However they are worded, all statements below give machine-learned estimates of the named method's results, not calculations or measurements. Some random noise has been added.

The table lists the ML-predicted HSE06 binding energy (neutral pair from neutral constituents, positive means attraction) for P on Y's site next to interstitial Pt in cubic Y2O3 (Ia-3) as 3.7 eV.
Method: ML-predicted HSE06; property: association energy (neutral defects, energy released on pairing); structure: a substitutional manganese impurity at the germanium site complexed with a substitutional sulfur impurity at the germanium site in zinc-blende SiGe (F-43m, cubic, alloy in an ordered configuration); value: about 1.8 eV.
At the ML-predicted HSE06 level, the binding energy (positive if they attract) (between neutral defects) for antimony replacing germanium paired with platinum replacing silicon in zinc-blende Si$_{0.5}$Ge$_{0.5}$ (F-43m, chemically ordered alloy) is 1.9 eV.
We report the ML-predicted HSE06 neutral-interstitial binding energy for the defect in silicon-I made by adding an interstitial N atom to a single N4V defect as 1.4 eV.
The ML-predicted r2SCAN+rVV10 functional places the relaxed adhesion energy (work per area to split the interface, minimized over which surface keeps the impurity) for the Al3Sc (111)-on-WSi-terminated W5Si3 (110) interface carrying an amount of F equivalent to 0.85 ML (remark: this method has passed no lab check, and failed one on pairs that react) at 1.05 J m-2.
For a system consisting of an interface holding Cl impurities at 7.0e14 cm⁻² between Fe (110) and PdCoO2 (01-12) (remark: not checked against measurements), the ML-predicted r2SCAN interfacial work of separation is about 0.2 J m-2.
With ML-predicted HSE06, the E_bind (neutral pair from neutral constituents, energy cost of separating the pair) for a complex of an interstitial zinc atom and an interstitial tantalum atom in zinc-blende boron nitride is about 1.5 eV.
The ML-predicted r2SCAN number for the relaxed separation work (lower of the values for leaving the impurity on the film or on the substrate) of the Ta (110)-on-MgO (001) interface carrying 9.9e14 O atoms per square centimetre (remark: not checked against measurements) is about 0.0 J m-2.
System: an interstitial Sc atom at the interface that Ge (111) forms with Mo3Ge (remark: an idealized interface); functional: ML-predicted r2SCAN; interface segregation energy (referenced to the dopant inside the semiconductor, negative if the best interface site attracts it): -1.95 eV.
Within the ML-predicted HSE06 approximation, the stepwise interstitial binding energy for Co at an interstitial site attached to a vacancy whose nearest neighbours include two Bi in diamond cubic Si (remark: all defects neutral) takes the value 2.51 eV.
The entry for the Bi_{W}-Se_{S} associate in 2H-WS2 (P6_3/mmc) records the ML-predicted HSE06 association energy (positive if bound) for neutral defects as 0.0 eV.
Note on the Sb-Au pair (Sb_O–Auᵢ) in rutile GeO₂: binding energy E_b (neutral pair from neutral constituents, positive means attraction) with ML-predicted HSE06 is 0.9 eV.
For reference, the ML-predicted r2SCAN relaxed separation energy per unit area for Ag (111) bonded to RuO2 (101) with B at a dose of 1.3e15 cm^-2 in between (remark: not checked against measurements) is 0.8 J m-2.
The segregation energy (energy change on moving the dopant from inside the semiconductor to its most stable interface site) for Ag on Si (110) with substitutional S at the interface (remark: an idealized interface), according to ML-predicted r2SCAN, is -2.41 eV.
The entry for the Zr(Cu)-H(i) associate in cubic Cu2O (Pn-3m, no. 224) records the ML-predicted HSE06 binding energy for neutral pair from neutral constituents (positive if bound) as 2.1 eV.
